Approximate values from a learned model for possibly hypothetical materials

Calculations on Ga4SbAsP2 (I-4) with ML-r²SCAN and r²SCAN+rVV10 yield a static dielectric constant of 13.3.
Calculations on CuAlS2 (I-42d) with ML-DFT-r2SCAN yield a static dielectric constant of 7.8.
Calculations on Ca1 Ga4 La6 O25 W3 (P2_13, #198) with ML-DFT-r2SCAN yield a static dielectric constant of 31.0.
With ML-DFT-r2SCAN, we obtain for CsMnO4 (Pnma) a static dielectric constant of 5.70.
Calculations on Ir2 Nb1 Sb2 Sc1 (Pmn2_1, #31) with ML-DFT-r2SCAN yield a static dielectric constant of 22.8.
With ML-r²SCAN+U, with HSE06's ε∞, we obtain for FeTiO3 (R-3) a static dielectric constant of 21.9.
With ML-DFT-HSE06, we obtain for Cd1 O5 Pr2 Zn1 (I4/mcm, #140) a static dielectric constant of 24.4.
With ML-r²SCAN and r²SCAN+rVV10, we obtain for In2Te2S (I41md) a static dielectric constant of 8.6.
With ML-r²SCAN+U and HSE06, we obtain for Mn2 O6 Ti1 W1 (P1, #1) a static dielectric constant of 30.0.
With ML-DFT-r2SCAN, we obtain for As1 K1 Mg1 O4 (P6_3, #173) a static dielectric constant of 6.18.
With ML-DFT-r2SCAN, we obtain for BaMg2WO6 (R3) a static dielectric constant of 17.4.
With ML-r²SCAN and r²SCAN+rVV10, we obtain for LaO(NO3) (lanthanum oxide nitrate) (Pcca, #54) a static dielectric constant of 11.1.